Estimated by a model fitted to DFT

- cubic TiRe (111)/cubic TiTc (111) interface: ML-estimated r²SCAN+rVV10 ideal work of separation 8.3 J m⁻²
- I41md TaAs(001) on Pnma HfSi(001): ML-estimated r²SCAN+rVV10 ideal work of separation 4.1 J m⁻²
- hexagonal FeSn (20$\bar{2}$1)/tetragonal NbAs (001) interface: ML-estimated r²SCAN+rVV10 ideal work of separation 3.1 J m⁻²
- hexagonal Hf (0001)/rhombohedral SrSn$_2$As$_2$ (0001) interface: ML-estimated r²SCAN+rVV10 ideal work of separation 1.6 J m⁻²
- orthorhombic NiSb$_2$ (010)/orthorhombic Pd$_2$B (101) interface: ML-estimated r²SCAN+rVV10 ideal work of separation 1.9 J m⁻²
- tetragonal AgAlSe$_2$ (101)/cubic InP (110) interface: ML-estimated r²SCAN+rVV10 ideal work of separation 0.6 J m⁻²
- cubic Al (111)/hexagonal MnSb (10$\bar{1}$1) interface: ML-estimated r²SCAN+rVV10 ideal work of separation 1.8 J m⁻²
- tetragonal Mo$_2$N (101)/orthorhombic Ag$_3$Sn (021) interface: ML-estimated r²SCAN+rVV10 ideal work of separation 3.2 J m⁻²
- Im-3m Li(110) on F-43m InAs(110): ML-estimated r²SCAN+rVV10 (remark: this method failed a lab check: work of separation) ideal work of separation 1.6 J m⁻²
- Pm-3n Nb3Ge(111) on P-3m1 PtSe2(0001): ML-estimated r²SCAN+rVV10 ideal work of separation 2.4 J m⁻²
- Cmcm Nb2B3(010) on P63/mcm Zr5Ge3(10-10): ML-estimated r²SCAN+rVV10 ideal work of separation 4 J m⁻²
- hexagonal Ru (10$\bar{1}$1)/tetragonal MoO$_2$ (101) interface: ML-estimated r²SCAN+rVV10 ideal work of separation 3.2 J m⁻²